Estimates, from a fitted model

Columns: ML-estimated elastic constant c44 [GPa]; ML-estimated characteristic Debye temperature [K]
Ir₃Ge | 100 276
BiSc₃(BO₃)₄ | 54 522
LuNi3 | 66 317
NaCdF₃ | 18 326
ordered Cs₀.₅K₀.₅Cl | 5.3 176
Tl₃BiSe₃ | 10 111
La₀.₅Sm₀.₅HO | 49 368
Fe0.05Co0.95 | 110 449
Ga₃Bi₂.₅₇Te₄.₄₃ | 19 167
CuLu2O4 | 30 356
PbTiV | 45 247
La₄As₃ | 30 235
Y₀.₉Pr₀.₁ | 24 219
Cd0.02Hg0.98Te | 21 139
Im-3m Ta₀.₆₉Mo₀.₃₁ | 70 291
Fd-3m Pr2Ti2O7 | 90 519
Ta₀.₉₆Zr₀.₀₄ | 76 261
I4/mmm YNi₂B₂N | 80 506
CaIF | 13 207
CsLaF₄ | 17 247
FNi₃ | 80 425
RbCl₀.₉₉F₀.₀₁ | 4.8 168
Ti(WO4)2 | 29 336
Rb₀.₀₁Na₀.₉₉Br | 10 218